# Properties predicted by machine learning for known or invented materials

Nd2Mg2GaCo10Au (I4/mmm) by ML-r²SCAN => intraband plasma frequency 3.19 eV
V6CaSe (Pm-3) by ML-r²SCAN => intraband plasma frequency 2.43 eV
CaCu4Au (F-43m) by ML-r²SCAN => intraband plasma frequency 5.22 eV
Au2Al2Sn (P63/mmc) by ML-r²SCAN => intraband plasma frequency 6.25 eV
Ba5Zr3N8 (R-3m) by ML-r²SCAN => intraband plasma frequency 1.63 eV
Pu2ScCu (Pnma) by ML-r²SCAN => intraband plasma frequency 1.35 eV
Y8Ti2As2Se3 (Fmmm) by ML-r²SCAN => intraband plasma frequency 1.74 eV
BaLaAg2 (Pmn21) by ML-r²SCAN => intraband plasma frequency 2.50 eV
HfMgV6 (P4/mmm) by ML-r²SCAN => intraband plasma frequency 2.11 eV
Mn3Pd (Pmmm) by ML-r²SCAN => intraband plasma frequency 3.68 eV
Co3Sn2Pt10Rh (P42/mnm) by ML-r²SCAN => intraband plasma frequency 3.61 eV
Hf5Mn2B2CN2 (R3m) by ML-r²SCAN => intraband plasma frequency 2.20 eV
V2Pd2Zn3 (P4/mmm) by ML-r²SCAN => intraband plasma frequency 3.57 eV
Y3SbAs2 (P-3m1) by ML-r2SCAN+rVV10 => intraband plasma frequency 2.21 eV
Sc5In4Sn (P4/mmm) by ML-r²SCAN => intraband plasma frequency 3.66 eV
BaSrY (Cmcm) by ML-r²SCAN => intraband plasma frequency 1.69 eV
Nd2Pt3InSi4 (P-4m2) by ML-r²SCAN => intraband plasma frequency 4.47 eV
Sr2Au4Rh3Sn (P63mc) by ML-r²SCAN => intraband plasma frequency 2.84 eV
La2Ge3Al9 (Cmcm) by ML-r²SCAN => intraband plasma frequency 4.18 eV
cubic CsAuCl3 by ML-r2SCAN+rVV10 => intraband plasma frequency 3.64 eV
MgZrInZn (R-3m) by ML-r²SCAN => intraband plasma frequency 3.55 eV
Hf2Pt2In (P42/mnm) by ML-r²SCAN => intraband plasma frequency 3.54 eV
Ca4Mg2U (P-4m2) by ML-r²SCAN => intraband plasma frequency 1.90 eV
Th2Fe3Si (P63/mmc) by ML-r²SCAN => intraband plasma frequency 2.16 eV
HfTa2Ti4W (P21/m) by ML-r²SCAN => intraband plasma frequency 3.23 eV
La2IrPtZn4 (Amm2) by ML-r²SCAN => intraband plasma frequency 3.75 eV
ZrMnNSe (P-3m1) by ML-r²SCAN => intraband plasma frequency 1.73 eV
Ga4Cu4Ir10PdPt (Cmc21) by ML-r²SCAN => intraband plasma frequency 3.72 eV
La3Te4 (Cmmm) by ML-r2SCAN+rVV10 => intraband plasma frequency 2.75 eV
ZrPdSbIn (F-43m) by ML-r²SCAN => intraband plasma frequency 3.80 eV
Sc3Mn4Cu3Si3Pd10 (C2/m) by ML-r²SCAN => intraband plasma frequency 2.81 eV
Mn2ZrAl (Fm-3m) by ML-r²SCAN => intraband plasma frequency 4.27 eV